Formula	Symmetry	Functional	Result
La2VGa5Cu4Ru4	R-3m, rhombohedral	ML-r²SCAN	intraband plasma frequency 2.8 eV
ZrTa2	P-3m1	ML-r²SCAN	intraband plasma frequency 5.3 eV
Y4Cu3Pt	R-3m, rhombohedral	ML-r²SCAN	intraband plasma frequency 4.6 eV
ScHf2In	P4/mmm	ML-r²SCAN	intraband plasma frequency 3.2 eV
La3N2	R-3m, rhombohedral	ML-r²SCAN	intraband plasma frequency 2.9 eV
Ag4As3S	I-42m, tetragonal	ML-r2SCAN+rVV10	intraband plasma frequency 3.1 eV
FeCaAg4In2	P4/mmm	ML-r²SCAN	intraband plasma frequency 4.9 eV
BaSn4	Cmcm	ML-r²SCAN	intraband plasma frequency 4.9 eV
YScAgSn	F-43m	ML-r²SCAN	intraband plasma frequency 3.3 eV
Sc3RuZn	Fmmm	ML-r²SCAN	intraband plasma frequency 2.9 eV
PdCuZnAl	P4mm, tetragonal	ML-r²SCAN	intraband plasma frequency 8.0 eV
Mn4Pd7Cu	P-1, triclinic	ML-r²SCAN	intraband plasma frequency 3.4 eV
Ca2Dy3Te6	C2/m, monoclinic	ML-r²SCAN	r2SCAN plasma frequency 2.6 eV
CeSi	Pnma, orthorhombic	ML-r²SCAN	intraband plasma frequency 1.9 eV
Sc4Zn3In	R-3m, rhombohedral	ML-r²SCAN	intraband plasma frequency 3.6 eV
Zr4NbN4	I4/m, tetragonal	ML-r2SCAN, from the Fermi surface	direction-averaged plasma frequency 3.6 eV